These calculated values have been blurred a little, so none is exact.

Estimated ΔΦBn for substitutional P on Si site 2 (1 Zr and 4 Si neighbors) in layer 2 of the a-Zr0.50Si0.50/Si interface (sample 2) (approximate r2SCAN (VASP, unrelaxed)): about -0.31 eV.
If approximate hybrid DFT (HSE06) is used for a vacancy of La next to a vacancy of O in rhombohedral LaAlO3 (R-3c), the resulting (-1/-2) level's depth below the conduction band minimum is 1.26 eV.
Result for a film of Nb3Au2 on AlAs(001) (remark: this method failed its lab check), approximate r2SCAN with HSE06 band edges level, Schottky barrier height for electrons: 1.0 eV.
Question: For InGaP2(001) [zincblende (100)] with a ZrSiS(001) overlayer (remark: this method failed a lab check: work of separation), what is the work of separation in approximate r2SCAN+rVV10? Answer: 0.33 J/m^2.
Here the ΔE_seg (bulk Si → interface) for the Ge/Si(110) heterostructure with an interfacial Ge or Si atom replaced by Sb (areal density 1.59 × 10¹⁴ cm⁻²) is given by approximate DFT (r2SCAN) as about 0.06 eV.
Property: pair binding energy for neutral defects (> 0 is attractive); system: N on O's site next to Na on Sn's site in α-SnO (P4/nmm); approximate hybrid DFT (HSE06) value: about -0.47 eV.
Entry for R-3m Y2C(10-14) on I4/mmm K2MgH4(001) (remark: this method failed a lab check: a barrier's change between two metals on one substrate): approximate r2SCAN+rVV10 with HSE06 band edges Schottky barrier height for holes = 3.7 eV.
[approximate r2SCAN+rVV10] The work of separation for IrAs3(110) with a NiAl(110) overlayer (remark: this method failed a lab check: work of separation) is about 2.08 J/m^2.
